A machine-learned model estimated all of the following values to approximate the stated functional; they are not calculations or measurements. Some random noise has been added.

The table lists the surrogate DFT-HSE06 binding energy (positive if they attract) (between neutral defects) for the (Hf_Si–Cl_i) defect complex in orthorhombic Si2N2O (Cmc21) as about 1.5 eV.
This section concerns interstitial C at the buried interface of TaCr2-covered Si(111) (remark: an idealized interface), whose interface segregation energy (lowest-energy interface site minus semiconductor bulk site) in surrogate DFT-r2SCAN is -2.1 eV.
The surrogate DFT-HSE06 data give the E_bind (neutral defects, isolated defects minus complex) for the C_i–Ni_Ti pair in rutile titanium dioxide (P42/mnm) as 2.2 eV.
Turning to substitutional Ga located at the Si(001)/Ni2In3 boundary (remark: an idealized interface), the surrogate DFT-r2SCAN interfacial segregation energy (energy at the preferred interface site, taking the semiconductor interior as zero) amounts to -1.4 eV.
